Machine-learning estimates, not calculations

Task: estimate the surrogate hybrid DFT (HSE06) result for As on O's site next to N on O's site in θ-Al2O3 in C2/m.
Answer: binding energy (positive if they attract) (Fermi level at the valence band's top) 0.5 eV

Task: estimate the ML-estimated hybrid DFT (HSE06) result for C on O's site next to Hf on Mg's site in MgO in Fm-3m (remark: shallow levels aren't counted).
Answer: transition level above valence band (+4/+2) 1.36 eV

Task: estimate the ML-DFT (r2SCAN) result for Ar migration by the interstitial mechanism in Y2O3 in Ia-3 (bixbyite, charge 0).
Answer: migration barrier 1.43 eV

Task: estimate the ML-predicted DFT (r2SCAN) result for vacancy-mediated tin diffusion on the carbon sublattice in 3C-CSi in F4̄3m, No. 216 (q=+2).
Answer: migration barrier 6.15 eV